{"formula": "cubic CeO₂ (111)/cubic CaTe (100) junction", "xc": "ML-r2SCAN+rVV10", "remark": "this method failed a lab check", "work of separation [J/m²]": 0.66}
{"formula": "non-crystalline zirconium silicon hafnium aluminum oxide (Zr₀.₄₂Si₀.₂₆Hf₀.₂Al₀.₁₂O₁.₉₄)", "xc": "ML-r2SCAN meta-GGA", "remark": "a learned potential made the glass", "static dielectric constant": 14.2}